Approximate values from a learned model for possibly hypothetical materials (not first-principles results)

crystal & space group & theory & ε″(633 nm) \\
\hline
SrRhSb$_{3}$ & #107 & ML-r2SCAN meta-GGA & 16.3 \\
ZrIrPtIn & #119 & ML-r2SCAN meta-GGA & 25.6 \\
K2AgF4 & I4/mmm & ML-r2SCAN meta-GGA & 0.1 \\
La3Mg7Al4 & C2/m & ML-r2SCAN meta-GGA & 23.1 \\